Estimated by a model fitted to DFT

film of GaAs(110) on LaOS(111) by surrogate r²SCAN+rVV10 => separation work 0.5 J m⁻²
film of SnO₂(100) on SrPo(100) by surrogate r²SCAN+rVV10 => separation work 1.1 J m⁻²
film of Ga(100) on RbTmS₂(101̄4) by surrogate r²SCAN+rVV10 (remark: this method failed a lab check: work of separation) => separation work 0.8 J m⁻²
film of Rb₂HgO₂(110) on PbTi₃O₇(100) by surrogate r²SCAN+rVV10 => separation work 0.7 J m⁻²
Fm-3m PtIn2(111) on F-43m AlP(111)A by surrogate r²SCAN+rVV10 (remark: this method failed a lab check: work of separation) => separation work 1.3 J m⁻²
film of Ta₃Al₂C(110) on Mo₃Al₂C(100) by surrogate r²SCAN+rVV10 => separation work 4.8 J m⁻²
R-3c Ti2O3(11-20) on P42/mnm TiO2(100) by surrogate r²SCAN+rVV10 (remark: this method failed a lab check: work of separation) => separation work 3.1 J m⁻²
film of tetragonal YSi₂(001) on HgI₂(001) by surrogate r²SCAN+rVV10 (remark: this method failed a lab check: work of separation) => separation work 0.4 J m⁻²
Fm-3m HfO2(110) on P63/mmc LiNbO2(0001) by surrogate r²SCAN+rVV10 => separation work 1.7 J m⁻²
C2/m TaAs2(20-1) on Pnma NiGe(001) by surrogate r²SCAN+rVV10 => separation work 2 J m⁻²
film of WN(101̄0) on BAs(111)B by surrogate r²SCAN+rVV10 (remark: this method failed a lab check: work of separation) => separation work 1.1 J m⁻²
Fm-3m LaSb(100) on Pmn21 Te2SO7(010) by surrogate r²SCAN+rVV10 (remark: this method failed a lab check: work of separation) => separation work 0.4 J m⁻²
film of Ti₂AlN(0001) on Sc₅Ge₃(0001) by surrogate r²SCAN+rVV10 => separation work 3.5 J m⁻²
film of Sr₃P₄(100) on MnO₂(100) by surrogate r²SCAN+rVV10 => separation work 1.6 J m⁻²
Ga(010) on MoN(10−11) (δ-MoN structure) by surrogate r²SCAN+rVV10 (remark: this method has passed no lab check, and failed one on pairs that react) => ideal work of separation (W_sep) 2.5 J m⁻²
film of Sr(101̄1) on LiPd(0001) by surrogate r²SCAN+rVV10 => separation work 2.4 J m⁻²
I-42d CdSnAs2(110) on I-42d AgInSe2(110) by surrogate r²SCAN+rVV10 => separation work 1.1 J m⁻²
film of ScSb(100) on VH₂(110) by surrogate r²SCAN+rVV10 => separation work 1.7 J m⁻²
film of Pb₂ZrTiO₆(110) [perovskite (100)] on SrZn₂As₂(101̄1) by surrogate r²SCAN+rVV10 => separation work 1.1 J m⁻²
film of ZrTe₃(001) on GaAs(110) by surrogate r²SCAN+rVV10 (remark: this method failed a lab check: work of separation) => separation work 0.4 J m⁻²
film of ScB₁₂(110) on Sr₂SnS₄(100) by surrogate r²SCAN+rVV10 (remark: this method failed a lab check: work of separation) => separation work 1.2 J m⁻²
film of Ca₂Si(011) on AlSb(110) by surrogate r²SCAN+rVV10 => separation work 1.3 J m⁻²
Cu(111)/YF₃(111) (β-YF3 structure) by surrogate r²SCAN+rVV10 (remark: this method failed a lab check: a work of adhesion's change between two substrates) => ideal work of separation (W_sep) 0.5 J m⁻²
film of V₂B₃(010) on YGa₂(101̄1) by surrogate r²SCAN+rVV10 => separation work 3.1 J m⁻²